1. SrWO₄ (001) (I4₁/a)/SrY₂O₄ (001) (Pnma) heterojunction: ML-r2SCAN+rVV10 with HSE06 band edges valence offset (film less substrate) -1.26 eV
2. PrN (100) (Fm3̄m)/CaSb₂O₆ (101̄2) (P3̄1m) heterojunction: ML-r2SCAN+rVV10 with HSE06 band edges (remark: 4f levels left out) valence offset (film less substrate) 3.80 eV
3. Ge₄As₂Te₇ (0001) (R3̄m)/Bi₂OS₂ (001) (P4/nmm) heterojunction: ML-r2SCAN+rVV10 with HSE06 band edges valence offset (film less substrate) 0.91 eV
4. I-43d Bi4Ge3O12(100) on Pm-3m PbTiO3(100): ML-r2SCAN+rVV10 with HSE06 band edges valence offset (film less substrate) -1.01 eV